The numbers that follow are not calculations or measurements: all are machine-learned estimates of what the specified method would give. Some random noise has been added.

Our estimated r2SCAN+rVV10 estimate of the relaxed separation work (lower of the values for leaving the impurity on the film or on the substrate) for Au(001) in contact with Hf-ended SrHfO3(101) (orthorhombic perovskite structure) across an interface containing 12.1 atoms of Cr per square nanometre (remark: this method failed a lab check: a work of adhesion's change between two substrates) is 1.8 J/m2.
Evaluating the pairing energy (isolated neutral defects minus neutral pair, positive if bound) for a pair of adjacent defects in Si2N2O comprising one Se atom in place of a host O atom and the C-on-Si substitution with estimated HSE06 gives 2.50 eV.
Modelling the first-neighbour pair formed by one H atom in place of a host S atom and the Na-on-W substitution in WS2 (P63/mmc) with estimated HSE06, one finds that the defect-pair binding energy (all species neutral, positive for attraction) is 1.3 eV.
With estimated HSE06, the defect binding energy (pair and separate parts all uncharged, positive means bound) for a defect pair in monoclinic ZrO2 with the As_Zr substitutional defect next to one Fe atom in an interstitial position is 3.0 eV.
The estimated r2SCAN+rVV10 work of adhesion (energy per area to part the interface into relaxed surfaces, leaving the impurity where the energy is lower) for the Re(0001)/Pb-ended PbTiO3(100) (tetragonal perovskite structure) junction incorporating 6.9 atoms/nm² of Mg (remark: this method failed a lab check: a work of adhesion's change between two substrates) is 1.7 J/m².
Turning to substitutional Li on the Zn site adjacent to substitutional Ca on the Ga site in InGaZnO4 (P2/m), the estimated HSE06 neutral-state binding energy amounts to 0.03 eV.
This section concerns one W atom in place of a host Te atom adjacent to the Si_Mo substitutional defect in monolayer MoTe2, whose binding energy (cost of moving the two defects far apart, all species neutral) in estimated HSE06 is 3.0 eV.
With estimated r2SCAN+rVV10, the relaxed separation work for an overlayer of Pt(001) on rutile-type RuO2(101) with 1.2e15 atoms/cm² of F at the buried interface (remark: this method has passed no lab check, and failed one on pairs that react) is 2.13 J/m².
For reference, the estimated r2SCAN segregation energy per atom (most stable interface position minus a position inside the semiconductor) for one Au atom in an interstitial position placed at the LaRh3 (relaxed from COD 1539391)-on-Si(111) interface (remark: an idealized interface) is about -2.9 eV.
What does estimated HSE06 give for the incremental interstitial binding energy of the complex formed when an interstitial F atom joins the C3V complex in Si (remark: all defects neutral)? about 3.1 eV.
Result for the TaSn2/SiGe(001) interface with one Cl atom in an interstitial position (remark: an idealized interface), estimated r2SCAN level, bulk-to-interface segregation energy: -2.72 eV.
When a single Ru interstitial at the boundary between Si(110) and a film of LaGa2 (remark: an idealized interface) is treated with estimated r2SCAN, the best-site segregation energy (interface minus semiconductor interior) is -2.33 eV.
Our estimated r2SCAN+rVV10 estimate of the relaxed interfacial work of separation for Ca(111) in contact with ScB2(10-11) (aluminium diboride structure) across an interface containing S at 6.4 atoms per nm² (remark: this method has passed no lab check, and failed one on pairs that react) is about 1.2 J/m².
Entry for the defect in Si made by adding an interstitial Ag atom to a cluster of four C substituted next to a vacancy (remark: all defects neutral): estimated HSE06 interstitial trapping energy = about 4.0 eV.
The estimated HSE06 functional places the pair binding strength (energy by which the neutral pair lies below its separate neutral constituents) for one Zn atom in place of a host Be atom as a nearest neighbour of Hf occupying one Be site in BeO (P63mc) at 1.3 eV.
With estimated HSE06, the binding energy (energy released when two neutral defects form a neutral pair) for the Ag interstitial in the first coordination shell of F at a site normally held by O in Al2O3 (C2/m) is about -0.1 eV.
